Ca4Be3Cu3As6 in P-4m2 by ML-DFT (r2SCAN) => elastic anisotropy index Aᵁ 0.229